Surrogate-model predictions

a film of AgMg(110) on YTaO4(−111) was studied in estimated r2SCAN+rVV10 (remark: this method failed a lab check: a work of adhesion's change between two substrates), where its reversible work per unit area to separate the interface into two free surfaces equals 0.8 J/m².
Within estimated r2SCAN+rVV10, the Pd(111)/CoSi(111) interface is found to have a work per unit area to separate the interface into two free surfaces of 4.02 J/m².
the LaMg3(111)/Na(111) interface was studied in estimated r2SCAN+rVV10, where its work per unit area to separate the interface into two free surfaces equals 0.82 J/m².
the ThGe(100)/TiGa3(101) interface was studied in estimated r2SCAN+rVV10, where its work per unit area to separate the interface into two free surfaces equals 2 J/m².
Pm-3m FeNi3(100) on Fd-3m PrMg2(110) was studied in estimated r2SCAN+rVV10, where its work per unit area to separate the interface into two free surfaces equals 3.36 J/m².
Within estimated r2SCAN+rVV10, the Mo2N(101)/CrSi2(10-10) interface (remark: this method failed a lab check: work of separation) is found to have a work per unit area to separate the interface into two free surfaces of 5.37 J/m².
Within estimated r2SCAN+rVV10, the PtSe2(0001)/cubic ZrO2(111) interface (remark: this method failed a lab check: work of separation) is found to have a work per unit area to separate the interface into two free surfaces of 0.56 J/m².
Within estimated r2SCAN+rVV10, Pnma Ru2Si(010) on Fm-3m Cs2TeCl6(110) (remark: this method failed a lab check: work of separation) is found to have a work per unit area to separate the interface into two free surfaces of 0.76 J/m².
the LaSeF(10-12)/BaCu2Se2(100) interface was studied in estimated r2SCAN+rVV10, where its work per unit area to separate the interface into two free surfaces equals 1.51 J/m².
Cmcm HfTe5(010) on P63/mmc Os(0001) was studied in estimated r2SCAN+rVV10, where its work per unit area to separate the interface into two free surfaces equals 1.34 J/m².
Within estimated r2SCAN+rVV10, the Ta2C(10-10)/AlB2-type YSi2(11-20) interface is found to have a work per unit area to separate the interface into two free surfaces of 3.73 J/m².
Within estimated r2SCAN+rVV10, the BaAg5(0001)/Ti(0001) interface is found to have a work per unit area to separate the interface into two free surfaces of 3.06 J/m².